{"formula": "Ba2MnAl16Ge12Ir4", "sg": "#156", "xc": "ML-r2SCAN meta-GGA", "imaginary dielectric function ε_2 (interband only) at 5 eV": 11.0}
{"formula": "IrPd2Mn3", "sg": "#123", "xc": "ML-r2SCAN meta-GGA", "imaginary dielectric function ε_2 (interband only) at 5 eV": 7.23}